Properties predicted by machine learning for known or invented materials (not calculations)

CsCl-type NdHg(111) grown on tetragonal CuAlSe<sub>2</sub>(110), lattice match 4 by ML-r²SCAN+rVV10 (remark: this method failed a lab check) -> work of separation 1.62 J/m²
cubic FeRh(110) grown on chalcopyrite CuAlTe<sub>2</sub>(110) by ML-r²SCAN+rVV10 (remark: this method failed a lab check) -> work of separation 1.89 J/m²
fcc Cu(111) grown on rhombohedral La<sub>2</sub>GeI<sub>2</sub>(0001), lattice match 2 by ML-r²SCAN+rVV10 (remark: this method failed a lab check) -> work of separation 0.53 J/m²
cubic FeNi<sub>3</sub>(100) grown on hexagonal ZnO(11-20), lattice match 2 by ML-r²SCAN+rVV10 (remark: this method failed a lab check) -> work of separation 2.19 J/m²
Fm-3m Al(111) on P-3m1 SrMg2Bi2(10-11) by ML-r²SCAN+rVV10 (remark: this method failed a lab check) -> work of separation 0.71 J/m²
cubic LaSe(100) grown on OsPt(100) [Pm-3m] by ML-r²SCAN+rVV10 (remark: this method failed a lab check) -> work of separation 3.15 J/m²
α-Al(111) grown on monoclinic TaON(100) by ML-r²SCAN+rVV10 (remark: this method failed a lab check) -> work of separation 1.55 J/m²
D03 Fe<sub>3</sub>Si(110) grown on cubic BaS(100) by ML-r²SCAN+rVV10 (remark: this method failed a lab check) -> work of separation 0.98 J/m²
hexagonal AuSn(10-11) grown on rhombohedral BaGeF<sub>6</sub>(11-20) by ML-r²SCAN+rVV10 (remark: this method failed a lab check) -> work of separation 0.28 J/m²
cubic ScPt(110) grown on cubic MgSe<sub>2</sub>(100) by ML-r²SCAN+rVV10 (remark: this method failed a lab check) -> work of separation 2.08 J/m²
trigonal CaMg<sub>2</sub>N<sub>2</sub>(0001) grown on cubic Ge(100) by ML-r²SCAN+rVV10 (remark: this method failed a lab check) -> work of separation 1.13 J/m²
cubic Mo<sub>3</sub>Si(111) grown on tetragonal SnO<sub>2</sub>(101) by ML-r²SCAN+rVV10 (remark: this method failed a lab check) -> work of separation 3.44 J/m²
tetragonal LaOF(001) grown on anti-PbCl2-type Cs<sub>2</sub>S(001) by ML-r²SCAN+rVV10 (remark: this method failed a lab check) -> work of separation 0.58 J/m²
orthorhombic Si<sub>2</sub>N<sub>2</sub>O(100) grown on cubic GaAs(111)B by ML-r²SCAN+rVV10 (remark: this method failed a lab check) -> work of separation 2.18 J/m²
orthorhombic CrB(021) grown on trigonal ZrS<sub>2</sub>(0001) by ML-r²SCAN+rVV10 (remark: this method failed a lab check) -> work of separation 1.91 J/m²
hexagonal Pt<sub>2</sub>Si<sub>3</sub>(0001) grown on pyrochlore Gd<sub>2</sub>Ti<sub>2</sub>O<sub>7</sub>(110) by ML-r²SCAN+rVV10 (remark: this method failed a lab check) -> work of separation 1.35 J/m²